Machine-learning estimates, not calculations

## cubic Mo3Ge (100)/tetragonal ZrS (001) interface
ML-estimated r2SCAN+rVV10 results
ideal work of separation: 2 J m-2

## hexagonal Ta2GaC (0001)/cubic ZnSe (111)A interface
ML-estimated r2SCAN+rVV10 results
remark: this method failed a lab check: work of separation
ideal work of separation: 2.2 J m-2

## cubic Cr (100)/trigonal CaZn2As2 (0001) interface
ML-estimated r2SCAN+rVV10 results
remark: this method failed a lab check: work of separation
ideal work of separation: 2.1 J m-2

## I-42d CuBS2(103) on P41212 SiO2(101)
ML-estimated r2SCAN+rVV10 results
ideal work of separation: 2 J m-2